K<sub>6</sub>Hf<sub>5</sub>Mg<sub>2</sub>O<sub>15</sub> in I4, No. 79 by ML-r2SCAN+rVV10 => electron effective mass 0.82 m0
NH4Ba2(BO3)F2 in R3 by ML-r2SCAN+rVV10 => electron effective mass 0.52 m0